compound & space group & case & method & remark & result \\
\hline
non-crystalline In0.14Ag0.09Sb0.3Te0.47 & - & - & ML-r²SCAN with HSE06's shift & a learned potential made the glass; this method failed a lab check & estimated Tauc gap 0.51 eV \\
monoclinic PmP2O6Br & C2/m, #12 & - & ML-r²SCAN+rVV10 & - & bulk modulus 47.4 GPa \\
InGaSb2 covered by a-Sc0.7Nb0.3O1.8 & - & - & ML-r²SCAN with hybrid band edges & a learned potential made the glass; this method failed a lab check & electron barrier 2.19 eV \\
Nb3Sn(100)/MgV2O6(001) contact & - & - & ML-r²SCAN+rVV10 with HSE06 band edges & this method failed a lab check & electron barrier 0.57 eV \\
Cu3Al(001)/Mg3Sb2(10-11) interface & - & - & ML-r²SCAN+rVV10 & this method failed a lab check & work of separation 1.15 J/m² \\
triclinic K2GeSe3 & P-1, #2 & nitrogen-for-germanium substitution & ML-DFT-HSE06 & further charges may be stable & transition level above valence band (+1/0) 0.93 eV \\
orthorhombic CuNbMo2S6 & Pnma, #62 & gallium-for-molybdenum substitution & ML-r²SCAN+rVV10 with HSE06 band edges & further charges may be stable & transition level above valence band (0/-1) 0.35 eV \\
TmBi2O4Cl & P4/mmm & Tm vacancy, in the growth that favours it most & ML-r²SCAN with HSE06 band edges & further charges may be stable & formation energy with Fermi level in mid gap 5.10 eV \\
VRh3 on c-BN(110) & - & - & ML-r²SCAN with HSE06 band edges & this method failed a lab check & electron barrier 3.12 eV \\
triclinic Ac4Gd4Ge3O18 & P-1, #2 & - & ML-DFT-HSE06 & - & electronic permittivity 3.72 \\
CaB4S7 & Pmn21 & S vacancy, in the growth that favours it most & ML-r²SCAN with HSE06 band edges & further charges may be stable & formation energy with Fermi level in mid gap 2.55 eV \\
orthorhombic Zr3Ga5 & Cmcm, #63 & - & ML-DFT-r2SCAN & - & resistivity at 300 K 40.1 μΩ cm \\
LaZn5 on SiGe(110) & - & - & ML-r²SCAN with HSE06 band edges & this method failed a lab check & electron barrier 0.64 eV \\
Mg2Ga3AgTe4S3 & P21/c & - & ML-DD-RSH-CAM with spin-orbit coupling & - & estimated band gap 2.41 eV \\
AlMoF6 & Fm-3m & (110) surface, from the bulk band edges & ML-DFT-HSE06 & - & ionization potential 8.72 eV \\
hexagonal In5Sb & P-62m, #189 & pair of In_Sb and Sb_In antisite defects, charge: 0 & ML-DFT-r2SCAN & - & energy to exchange two nearby atoms 0.07 eV \\